Estimates, from a fitted model

Columns: ML-estimated direct bandgap [eV]; ML-estimated formation enthalpy [eV per atom]
Au4 C4 Ge1 | 1.38 0.61
Co2 Na2 O12 S3 | 3.87 -1.72
GaErCuTe3 | 0.98 -0.80
Hf1 In6 Mg3 S2 Se12 | 2.04 -0.97
SrLuAgS3 | 2.92 -1.81
europium sodium tin selenide (Eu3Na2Sn2Se8) | 1.73 -1.39
Cd1 In2 Sb2 Te7 | 0.87 -0.27
Ru1 Sb3 Si3 | 1.04 -0.18